Formula, Space group, Theory, Result
AuMg2RhSb2, I-42d, ML-r2SCAN+rVV10, modulus of elasticity in shear 36.0 GPa
C2HfN5Sc, P-1, ML-r2SCAN+rVV10, mh* 1.32 mₑ
F-43m LiAlGe(110)/I-42d silica(100) junction, -, ML-r2SCAN+rVV10 with HSE06 band edges, Ev(LiAlGe) - Ev(SiO2) 5.41 eV
HgIn2S4, I-4, ML-r2SCAN and r2SCAN+rVV10, clamped-ion dielectric permittivity ε(∞) 6.20